Output of a DFT surrogate:

* Ba2Ru6ZnSn (space group R-3m): ML-r²SCAN average interband ε₂ between 800 and 2500 nm 42.4
* Al3V4Ga3Ge5Ru8 (space group Cmcm): ML-r²SCAN average interband ε₂ between 800 and 2500 nm 26.3
* La2Pd2Ga3 (space group C2/m): ML-r²SCAN average interband ε₂ between 800 and 2500 nm 41.4
* Ca3Ga4 (space group Cmcm): ML-r²SCAN average interband ε₂ between 800 and 2500 nm 27.1